Compound; Space group; System; Method; Electron work function [eV]
Ti₂SbTe₂; R-3m, No. 166; (10-14) surface plane; ML-r2SCAN; 4.59
SmGaTe; P4/nmm, No. 129; (100) surface plane; ML-r2SCAN+rVV10; 3.83
ScSn₂; Cmcm, No. 63; (111) surface plane; ML-r2SCAN; 4.05
LiAu₃; P6₃/mmc, No. 194; (30-31) surface plane; ML-PBEsol; 4.63
Pt2TlSb3; Pm; (30-2) surface; ML-r2SCAN; 4.43
CoNiPt₂C₆; Pm-3, No. 200; (221) surface plane; ML-r2SCAN; 4.98
Fe₁₁As₇Pd₃Rh₉; P2₁/m, No. 11; (10-1) surface plane; ML-r2SCAN; 4.52
TiBi₂; Fddd, No. 70; (113) surface plane; ML-PBEsol; 4.23